Q: What does ML-r²SCAN+rVV10 give for Mo₂Ni₃Ti₅Er₂₀ (Cm)?
A: The elastic constant (C12) is 40 GPa.

Q: What does ML-r²SCAN+rVV10 give for SnSrBa₂O (Imma)?
A: The elastic constant (C12) is 23 GPa.

Task: estimate the ML-r2SCAN result for Ag₂Pd₅V (I4/mmm).
Answer: elastic constant (C12) 131 GPa

Q: What does ML-r2SCAN give for Fe₄HfGe₆ (I-42m)?
A: The elastic constant (C12) is 50 GPa.

Task: estimate the ML-r2SCAN result for Hf₇Zr₅Co₃Si₆Ni₃ (I-4m2).
Answer: elastic constant (C12) 106 GPa

Q: What does ML-r2SCAN give for In₃ScSr₄ (I4/mmm)?
A: The elastic constant (C12) is 10 GPa.

Task: estimate the ML-r2SCAN result for In₁₀Os₂Ca (Cmcm).
Answer: elastic constant (C12) 50 GPa

Task: estimate the ML-r2SCAN result for Al₈Mg₃Na (P3m1).
Answer: elastic constant (C12) 42 GPa